Surrogate-model predictions

Fd-3m C(100)/Immm LiC(101) stack
functional: surrogate r2SCAN+rVV10
ideal work of separation: 1.13 J/m2

P6/mmm SrAg5(0001) on Pm-3m BaSnO3(100)
functional: surrogate r2SCAN+rVV10
remark: this method failed a lab check: work of separation
ideal work of separation: 1.91 J/m2

Cmcm Zr3AlN(021) on R-3m Ba2NF(0001)
functional: surrogate r2SCAN+rVV10
remark: this method failed a lab check: work of separation
ideal work of separation: 1.37 J/m2

Fm-3m Pt(111)/P6<sub>3</sub>/mmc TlInS<sub>2</sub>(0001) stack
functional: surrogate r2SCAN+rVV10
remark: this method failed a lab check: work of separation
ideal work of separation: 1.17 J/m2

Fd-3m MgCu2(110) on Pm-3m YPt3(110)
functional: surrogate r2SCAN+rVV10
ideal work of separation: 4.28 J/m2

Hf(0001)/NbB(111)
functional: surrogate r2SCAN+rVV10
remark: this method has passed no lab check, and failed one on pairs that react
ideal work of separation: 4.71 J/m2

Pm-3m BaNbO3(100) on F-43m AlSb(100)
functional: surrogate r2SCAN+rVV10
remark: this method failed a lab check: work of separation
ideal work of separation: 1.51 J/m2

I4/m Ti<sub>4</sub>O<sub>5</sub>(001)/P4<sub>2</sub>/mnm SnO<sub>2</sub>(110) stack
functional: surrogate r2SCAN+rVV10
remark: this method failed a lab check: work of separation
ideal work of separation: 2.35 J/m2

Pm-3m NdZn(111) on Pnma Fe3C(010)
functional: surrogate r2SCAN+rVV10
ideal work of separation: 3.15 J/m2

Fm-3m NaI(100)/R-3m NaHF<sub>2</sub>(01-12) stack
functional: surrogate r2SCAN+rVV10
ideal work of separation: 0.26 J/m2

Pnnm PtGe<sub>2</sub>(010)/I4/mcm Ba<sub>3</sub>TiS<sub>5</sub>(001) stack
functional: surrogate r2SCAN+rVV10
remark: this method failed a lab check: work of separation
ideal work of separation: 0.96 J/m2

Ir(111)/NaCl(001)
functional: surrogate r2SCAN+rVV10
remark: this method failed a lab check: a work of adhesion's change between two substrates
ideal work of separation: 0.49 J/m2

P-6m2 ZrTe(11-20) on P63mc Ru7B3(0001)
functional: surrogate r2SCAN+rVV10
ideal work of separation: 3.67 J/m2

Fm-3m Cs<sub>2</sub>PbCl<sub>6</sub>(111)/P6<sub>3</sub>/m Si<sub>3</sub>N<sub>4</sub>(0001) stack
functional: surrogate r2SCAN+rVV10
ideal work of separation: 1.44 J/m2

P-6m2 ZrTe(11-20)/Cmce Ga(100) stack
functional: surrogate r2SCAN+rVV10
ideal work of separation: 1.34 J/m2

P4/nmm SrTiN<sub>2</sub>(001)/Fm-3m LiF(100) stack
functional: surrogate r2SCAN+rVV10
ideal work of separation: 0.58 J/m2

Pm-3m PdCu<sub>3</sub>(110)/Ama2 Sr<sub>2</sub>SnS<sub>4</sub>(010) stack
functional: surrogate r2SCAN+rVV10
remark: this method failed a lab check: work of separation
ideal work of separation: 1.33 J/m2

P4<sub>1</sub>2<sub>1</sub>2 SiO<sub>2</sub>(101)/C2/c Ta<sub>2</sub>O<sub>5</sub>(100) stack
functional: surrogate r2SCAN+rVV10
ideal work of separation: 2.09 J/m2

Tl(0001)/W-terminated WC(0001)
functional: surrogate r2SCAN+rVV10
remark: this method has passed no lab check, and failed one on pairs that react
ideal work of separation: 2.17 J/m2

Rh(001)/Sb<sub>2</sub>O<sub>3</sub>(100)
functional: surrogate r2SCAN+rVV10
remark: this method failed a lab check: a work of adhesion's change between two substrates
ideal work of separation: 1.05 J/m2

Fm-3m NdTe(100)/Fm-3m PbTe(100) stack
functional: surrogate r2SCAN+rVV10
remark: this method failed a lab check: work of separation
ideal work of separation: 0.89 J/m2

P6<sub>3</sub>/mmc Hf<sub>2</sub>S(10-10)/R-3 CrI<sub>3</sub>(0001) stack
functional: surrogate r2SCAN+rVV10
remark: this method failed a lab check: work of separation
ideal work of separation: 0.72 J/m2

Im-3m Nb(110)/P2<sub>1</sub>/c Ca<sub>3</sub>WO<sub>6</sub>(010) stack
functional: surrogate r2SCAN+rVV10
remark: this method failed a lab check: work of separation
ideal work of separation: 2.28 J/m2

P6<sub>3</sub>/m Nb<sub>3</sub>Se<sub>4</sub>(11-20)/Pnma PtSi(011) stack
functional: surrogate r2SCAN+rVV10
ideal work of separation: 0.92 J/m2

Fm-3m Rh(111)/Pm-3m CuAu<sub>3</sub>(100) stack
functional: surrogate r2SCAN+rVV10
ideal work of separation: 3.56 J/m2

Fm-3m TbAs(100)/Pm-3m ZrRh<sub>3</sub>(111) stack
functional: surrogate r2SCAN+rVV10
ideal work of separation: 2.7 J/m2

P6<sub>3</sub>/mmc Tm(10-11)/F-43m ZrCoBi(110) stack
functional: surrogate r2SCAN+rVV10
remark: this method failed a lab check: work of separation
ideal work of separation: 2.68 J/m2

Au(001)/NbB(010)
functional: surrogate r2SCAN+rVV10
remark: this method has passed no lab check, and failed one on pairs that react
ideal work of separation: 3.8 J/m2

P-3m1 Ta2C(01-11) on Fd-3m HfW2(110)
functional: surrogate r2SCAN+rVV10
ideal work of separation: 4.43 J/m2

Pm-3m Fe<sub>4</sub>N(100)/Im-3m Mo(111) stack
functional: surrogate r2SCAN+rVV10
ideal work of separation: 5.04 J/m2

I-42m V<sub>3</sub>S(110)/P4<sub>2</sub>/mnm TiO<sub>2</sub>(110) stack
functional: surrogate r2SCAN+rVV10
remark: this method failed a lab check: work of separation
ideal work of separation: 1.94 J/m2

Fm-3m Pt(111)/Pnnm CaCl<sub>2</sub>(100) stack
functional: surrogate r2SCAN+rVV10
remark: this method failed a lab check: work of separation
ideal work of separation: 0.66 J/m2